Estimated by a model fitted to DFT

Task: estimate the ML-estimated r²SCAN+rVV10 result for LaGa2(10-11) [P6/mmm]/NbRu(111) [P4/mmm].
Answer: work of separation 3.38 J m-2

Q: What does ML-estimated r²SCAN+rVV10 give for TiGe2(111) [Fddd]/Sc5Ge3(10-11) [P63/mcm]?
A: The work of separation is 2.45 J m-2.

Task: estimate the ML-estimated r²SCAN+rVV10 result for SmRh(110) [Pm-3m]/TaTe4(100) [P4/mcc].
Answer: work of separation 1.65 J m-2

Task: estimate the ML-estimated r²SCAN+rVV10 result for Ni(001) on Ta2O5(110) (B-type pentoxide structure) (remark: this method failed a lab check: a work of adhesion's change between two substrates).
Answer: work of separation 1.47 J m-2

Q: What does ML-estimated r²SCAN+rVV10 give for the LiAlO2(100)/Sc(0001) interface (remark: this method failed a lab check: a work of adhesion's change between two substrates)?
A: The work of separation is 1.04 J m-2.

Task: estimate the ML-estimated r²SCAN+rVV10 result for Pm-3m FeCo(110) on Pnma PdSi(111).
Answer: work of separation 3.93 J m-2

Q: What does ML-estimated r²SCAN+rVV10 give for W(100) [Pm-3n]/InSe(0001) [P-6m2] (remark: this method failed a lab check: work of separation)?
A: The work of separation is 1.96 J m-2.

Q: What does ML-estimated r²SCAN+rVV10 give for P63mc ZnS(10-10) [4H polytype] on Pbcn MgTe2O5(010)?
A: The work of separation is 0.67 J m-2.

Q: What does ML-estimated r²SCAN+rVV10 give for Ru5Si3(010) [Pbam]/V2AlC(0001) [P63/mmc]?
A: The work of separation is 5.46 J m-2.

Task: estimate the ML-estimated r²SCAN+rVV10 result for Cu(100) [Fm-3m]/ScF3(100) [Pm-3m] (remark: this method failed a lab check: work of separation).
Answer: work of separation 0.49 J m-2

Task: estimate the ML-estimated r²SCAN+rVV10 result for NbN(100) [Fm-3m]/YCo5(11-21) [P6/mmm].
Answer: work of separation 3.08 J m-2

Task: estimate the ML-estimated r²SCAN+rVV10 result for YB2(11-20) [P6/mmm]/ScGe2(001) [Cmcm].
Answer: work of separation 2.36 J m-2

Q: What does ML-estimated r²SCAN+rVV10 give for I4/m Nb5Te4(110) on Cmcm Ta3N5(001) (remark: this method failed a lab check: work of separation)?
A: The work of separation is 1.02 J m-2.

Task: estimate the ML-estimated r²SCAN+rVV10 result for V3B4(001) [Immm]/V3Si(100) [Pm-3n].
Answer: work of separation 5.03 J m-2

Task: estimate the ML-estimated r²SCAN+rVV10 result for NbN(10-10) [P-6m2]/Zn2V2O7(110) [C2/m] (remark: this method failed a lab check: work of separation).
Answer: work of separation 0.95 J m-2

Q: What does ML-estimated r²SCAN+rVV10 give for MoP(10-10) [P-6m2]/Nb3B4(001) [Immm]?
A: The work of separation is 5.05 J m-2.